Mg3Nb2SiN6 [#14]; ML-DFT (r2SCAN); phonon free energy at 1000 K: -160 meV per atom
Al2AsV3O8 [#148]; ML-r²SCAN+U; phonon free energy at 1000 K: -164 meV per atom
NiCrGa2 [#24]; ML-DFT (r2SCAN); phonon free energy at 1000 K: -372 meV per atom
MnIn2HfO6 [#146]; ML-r²SCAN+U; phonon free energy at 1000 K: -242 meV per atom
MgAl4As2O12 [#87]; ML-DFT (r2SCAN); phonon free energy at 1000 K: -116 meV per atom
Zn3Al [#221]; ML-DFT (r2SCAN); phonon free energy at 1000 K: -436 meV per atom
SrNiZn2 [Cmcm]; ML-DFT (r2SCAN); phonon free energy at 1000 K: -456 meV per atom
TlYSe2 [#166]; ML-DFT (r2SCAN); phonon free energy at 1000 K: -519 meV per atom
Cs3Ca2F7 [#123]; ML-r²SCAN+rVV10; phonon free energy at 1000 K: -407 meV per atom
Ba11In3As4P11 [Pnma]; ML-r²SCAN+rVV10; phonon free energy at 1000 K: -446 meV per atom
Na2HgO2 [#166]; ML-r²SCAN+U; phonon free energy at 1000 K: -330 meV per atom
Bi16Zr7SnO40 [#8]; ML-DFT (r2SCAN); phonon free energy at 1000 K: -293 meV per atom
YCdSe2I [#12]; ML-r²SCAN+rVV10; phonon free energy at 1000 K: -508 meV per atom
ordered Sr12In7As0.5P14.5 [#2]; ML-DFT (r2SCAN); phonon free energy at 1000 K: -415 meV per atom
TbNiGa2 [#164]; ML-DFT (r2SCAN); phonon free energy at 1000 K: -424 meV per atom
Na2BeBr4 [#62]; ML-r²SCAN+rVV10; phonon free energy at 1000 K: -448 meV per atom
Mg14TiV7ZnN23 [#81]; ML-DFT (r2SCAN); phonon free energy at 1000 K: -155 meV per atom
BaZn2P2 [#164]; ML-r²SCAN+rVV10; phonon free energy at 1000 K: -398 meV per atom
Ho2S3 [#167]; ML-DFT (r2SCAN); phonon free energy at 1000 K: -389 meV per atom
K3POS3 [Cmc21]; ML-DFT (r2SCAN); phonon free energy at 1000 K: -364 meV per atom
CsSnCl3 [#62]; ML-r²SCAN+rVV10; phonon free energy at 1000 K: -543 meV per atom
Cu4PbGe2S7 [#5]; ML-DFT (r2SCAN); phonon free energy at 1000 K: -385 meV per atom
BiBO3 [#14]; ML-DFT (r2SCAN); phonon free energy at 1000 K: -197 meV per atom
Gd5Y3O12 [C2]; ML-DFT (r2SCAN); phonon free energy at 1000 K: -254 meV per atom
K3Cu3N2 [#166]; ML-DFT (r2SCAN); phonon free energy at 1000 K: -388 meV per atom
LiGaS2 [#15]; ML-r²SCAN+rVV10; phonon free energy at 1000 K: -320 meV per atom
BaAg2Te2 [#62]; ML-r²SCAN+rVV10; phonon free energy at 1000 K: -578 meV per atom
K3Sb4O10(BO3) [#2]; ML-r²SCAN+rVV10; phonon free energy at 1000 K: -215 meV per atom
AgMgAlSe3 [#8]; ML-r²SCAN+rVV10; phonon free energy at 1000 K: -418 meV per atom
CsGaMo2O8 [P-3]; ML-r²SCAN+U; phonon free energy at 1000 K: -266 meV per atom
LiMgMoF6 [#163]; ML-r²SCAN+U; phonon free energy at 1000 K: -240 meV per atom
MgAu [Cmcm]; ML-DFT (r2SCAN); phonon free energy at 1000 K: -459 meV per atom